Estimates, from a fitted model

Columns: ML-estimated band gap [eV]; ML-estimated formation enthalpy [eV/atom]; ML-estimated incompressibility [gigapascals]; ML-estimated atomic volume [Å³]; ML-estimated highest phonon frequency [cm⁻¹]
BiZnSe$_2$Br is 1.43, -0.64, 31.7, 26.6, 231
NaCs$_2$AsI$_6$ is 1.82, -1.05, 12.0, 43.4, 182
FeAgW$_2$O$_8$ is 2.20, -1.86, 127, 12.20, 935
Ag3AsSe4 is 0.93, -0.11, 39.3, 24.7, 268
KPH$_2$S$_4$ [I$\bar{4}$2d] is 3.84, -0.60, 15.5, 20.9, 1742
Ga$_2$FeSe$_{3.9}$S$_{0.1}$ is 1.73, -0.67, 44.2, 23.5, 306
Al$_2$La$_4$O$_9$ [P2$_1$/c] is 5.72, -3.71, 112, 15.67, 817
LiPCuO$_4$ is 3.29, -2.15, 73, 10.32, 1151
Mg$_{1.94}$Zn$_{0.06}$SnS$_4$ is 2.65, -1.17, 54, 21.5, 396
PdSnSe$_3$ is 1.30, -0.41, 27.7, 24.8, 251
Rb$_2$SBr$_6$ is 2.06, -0.95, 15.7, 31.7, 310
MnK$_2$H$_9$ is 3.54, -0.12, 18.2, 12.16, 1955
BiOPdSe [P4/nmm] is 0.42, -0.70, 93, 17.86, 437
Tb3InS6 is 1.96, -1.94, 80, 22.1, 351
F10H6CdBr is 5.63, -1.68, 20.4, 11.66, 2084
ordered NaSn$_{0.5}$Ge$_{1.5}$ is 0.81, -0.16, 32.5, 25.2, 262
I$_{0.5}$F$_{0.5}$ is 2.18, -0.87, 11.7, 25.2, 415
Sr$_{0.3}$Ca$_{1.7}$Os$_2$O$_7$ is 0.21, -2.00, 159, 12.29, 745
CuGa$_{0.69}$Cr$_{0.31}$O$_2$ [R$\bar{3}$m] is 2.73, -1.64, 177, 11.16, 749
rubidium hexabromoplatinate(IV) is 1.81, -1.19, 13.9, 31.6, 238
NaNbCu2Te4 is 1.34, -0.45, 17.5, 29.9, 268
Li2Pb(SeO4)2 is 4.13, -1.33, 46.6, 13.10, 908
AgGaSe$_4$Sn is 1.57, -0.49, 32.4, 26.1, 255
ordered KMo$_{0.5}$W$_{1.5}$O$_6$ is 2.77, -2.24, 76, 14.28, 1023
Cd$_{0.01}$In$_{0.99}$Te$_{0.02}$As$_{0.98}$ is 0.51, -0.28, 58, 28.0, 218
Cu0.1Ag0.4SiBi1.75S4 is 1.30, -0.47, 42.0, 23.6, 522
Mg2Si0.25Ge0.75Se4 is 2.16, -1.02, 47.3, 23.7, 404
Rb$_{0.97}$Cs$_{0.03}$AuCl$_4$ is 2.37, -1.06, 13.3, 29.4, 372
InCrSeO$_6$ is 2.80, -1.55, 150, 11.19, 813
Ag$_3$ErRb$_2$Te$_4$ is 1.45, -0.88, 28.2, 31.4, 169
TlSbSO [R$\bar{3}$m] is 1.82, -0.78, 24.8, 22.9, 550
RbCeSeO is 2.45, -2.60, 46.2, 26.1, 398